Estimated by a model fitted to DFT

Calculations on W on Ce's site next to interstitial O in fluorite CeO2 with ML-predicted HSE06 (remark: shallow levels aren't counted) yield a transition level above valence band (+2/0) of 1.9 eV.
Calculations on Bi on Si's site next to interstitial Co in silicon with estimated HSE06 (remark: shallow levels aren't counted) yield a transition level above valence band (+2/+1) of 0.71 eV.